Surrogate-model predictions

interface between Li (110) and Ni2B (112) (CuAl2 type) by surrogate r2SCAN+rVV10 (remark: this method has passed no lab check, and failed one on pairs that react) => work of separation 2.78 J m⁻²
film of HfSiO4 (101) on CuRhO2 (01-12) by surrogate r2SCAN+rVV10 => work of separation 1.39 J m⁻²
I41/amd YSi2(001) on P-3m1 CaMg2Bi2(0001) by surrogate r2SCAN+rVV10 (remark: this method failed a lab check: work of separation) => work of separation 0.95 J m⁻²
film of Sc3InN (111) on Rb2CaH4 (001) by surrogate r2SCAN+rVV10 (remark: this method failed a lab check: work of separation) => work of separation 1.04 J m⁻²
film of YB6 (111) on ZnGa2O4 (111) by surrogate r2SCAN+rVV10 (remark: this method failed a lab check: work of separation) => work of separation 2.24 J m⁻²
film of Ta2N (10-10) on Y3GaO6 (110) by surrogate r2SCAN+rVV10 (remark: this method failed a lab check: work of separation) => work of separation 1.87 J m⁻²
film of ε-GaSe (0001) on BAs (110) by surrogate r2SCAN+rVV10 => work of separation 0.28 J m⁻²
Pm-3m MgPd(110) on P63/mmc Na3P(10-10) by surrogate r2SCAN+rVV10 (remark: this method failed a lab check: work of separation) => work of separation 0.85 J m⁻²
film of Mo (111) on cubic ZnS (111)A by surrogate r2SCAN+rVV10 (remark: this method failed a lab check: work of separation) => work of separation 2.57 J m⁻²
interface between In (101) and Na2O (111) (antifluorite type) by surrogate r2SCAN+rVV10 (remark: this method failed a lab check: a work of adhesion's change between two substrates) => work of separation 0.59 J m⁻²
film of YGa2 (0001) on monoclinic MoO2 (010) by surrogate r2SCAN+rVV10 => work of separation 3 J m⁻²
film of Sr2Ru3O10 (10-1) on SrNbO3 (010) by surrogate r2SCAN+rVV10 => work of separation 3.71 J m⁻²
interface between Ir (111) and TaSi2 (11−21) (C40 type) by surrogate r2SCAN+rVV10 (remark: this method has passed no lab check, and failed one on pairs that react) => work of separation 5.03 J m⁻²
film of Ag (110) on hexagonal CdSe (0001)A by surrogate r2SCAN+rVV10 (remark: this method failed a lab check: work of separation) => work of separation 0.96 J m⁻²
film of CdZnTe2 (100) [zincblende (110)] on ZnO (0001)B by surrogate r2SCAN+rVV10 => work of separation 0.88 J m⁻²
interface between Tl (0001) and SiO2 (100) (rutile structure) by surrogate r2SCAN+rVV10 (remark: this method failed a lab check: a work of adhesion's change between two substrates) => work of separation 0.45 J m⁻²
P4/mmm NbIr(101) on P63/mmc Nb2AlC(10-10) by surrogate r2SCAN+rVV10 => work of separation 2.98 J m⁻²
film of LaMg (110) on SrTiO3 (110) by surrogate r2SCAN+rVV10 (remark: this method failed a lab check: work of separation) => work of separation 2.5 J m⁻²
film of HgIn (10-14) on ThTe (110) by surrogate r2SCAN+rVV10 => work of separation 1.39 J m⁻²
film of SrCaSi (100) on YOF (0001) by surrogate r2SCAN+rVV10 => work of separation 0.47 J m⁻²
Fm-3m InTe(110) on P-3m1 MgI2(01-11) by surrogate r2SCAN+rVV10 (remark: this method failed a lab check: work of separation) => work of separation 0.25 J m⁻²
film of AuSn (10-10) on LaGa2 (0001) by surrogate r2SCAN+rVV10 => work of separation 2.34 J m⁻²
Pm-3m HoMg(110) on P-6m2 WC(11-20) by surrogate r2SCAN+rVV10 => work of separation 3.37 J m⁻²
Pm-3m HfIr3(100) on Fd-3m YIr2(100) by surrogate r2SCAN+rVV10 => work of separation 5.05 J m⁻²
film of V5Si3 (100) on BaNb4O6 (001) by surrogate r2SCAN+rVV10 => work of separation 2.42 J m⁻²
Pnma Nb2C(100) on F-43m CuI(100) by surrogate r2SCAN+rVV10 (remark: this method failed a lab check: work of separation) => work of separation 1.95 J m⁻²
film of Tc (10-11) on Al2Ge2O7 (11-1) by surrogate r2SCAN+rVV10 (remark: this method failed a lab check: work of separation) => work of separation 1.2 J m⁻²
film of YB2 (11-20) on NbAs (103) by surrogate r2SCAN+rVV10 => work of separation 2.05 J m⁻²
interface between Zr (0001) and LaPO4 (010) (monazite type) by surrogate r2SCAN+rVV10 (remark: this method failed a lab check: a work of adhesion's change between two substrates) => work of separation 1.06 J m⁻²
film of Os (0001) on CuInSe2 (101) by surrogate r2SCAN+rVV10 (remark: this method failed a lab check: work of separation) => work of separation 1.93 J m⁻²
film of CdCl2 (0001) on TiS2 (0001) by surrogate r2SCAN+rVV10 => work of separation 0.22 J m⁻²
film of TiRu (100) on W2B (001) by surrogate r2SCAN+rVV10 => work of separation 5.38 J m⁻²